ZnFePSe (space group R3m) / ML-r²SCAN+rVV10 / static dielectric constant: 14.6
Tl2NiRuO6 (space group C2/m) / ML-HSE06 hybrid DFT / estimated band gap: 0.33 eV